All results below come from a machine-learned surrogate that estimates what the named method would give; none is a calculation or measurement. Some random noise has been added.

With ML-estimated HSE06, the binding energy (separated minus paired, all defects neutral) for the nearest-neighbour configuration of substitutional Al on the Si site and Ag on the Si sublattice in silicon is 0.67 eV.
Note on a complex of one vacancy and two P and one Zn on adjoining lattice sites in Ge (Fd-3m): total binding energy (energy released on assembling the neutral cluster from isolated neutral defects) with ML-estimated HSE06 is about 3.89 eV.
The entry for SiGe, ordered as zinc blende (the real alloy is random) containing the Ag_i defect and substitutional Mn on the Si site as nearest neighbours (remark: all defects neutral) records the ML-estimated HSE06 pairwise binding energy as about 1.9 eV.
Entry for a monovacancy with three Al and one As substituted in its first shell in germanium: ML-estimated HSE06 total complex binding energy (summed formation energies of the neutral constituents minus that of the neutral cluster) = 3.0 eV.
Estimated incremental binding energy (separate cluster and interstitial minus the combined complex, all neutral) for one Ag atom in an interstitial position bound to a dopant-vacancy complex of composition BeV in Si (ML-estimated HSE06): 4.4 eV.
ML-estimated HSE06 puts the complex binding energy (sum of the two neutral formation energies minus that of the neutral pair) for an interstitial C atom adjacent to Ta occupying one Si site in Si (Fd-3m) at 3.1 eV.
ML-estimated HSE06 predicts the neutral-state binding energy for the 1NN complex of P on the Ge sublattice with one B atom in place of a host Si atom in SiGe (F-43m) to be about 1.6 eV.
We report the ML-estimated HSE06 pair dissociation energy (energy needed to split the neutral pair into isolated neutral defects) for the nearest-neighbour pair of H at an interstitial site and substitutional Cl on the Si site in silicon as 2.3 eV.
As for the dopant-decorated vacancy SbBe3V in Si (Fd-3m), the full dissociation energy (cost of separating the cluster into a vacancy and individual dopants, all neutral) with ML-estimated HSE06 comes out at 6.6 eV.
As for a single As2V defect in Ge after capturing Cr at an interstitial site, the neutral-interstitial binding energy with ML-estimated HSE06 comes out at 2.8 eV.
At the ML-estimated HSE06 level, the binding energy (cost of moving the two defects far apart, all species neutral) for a pair of adjacent defects in Si (Fd-3m) comprising interstitial Mn and vanadium at an interstitial site is 1.5 eV.
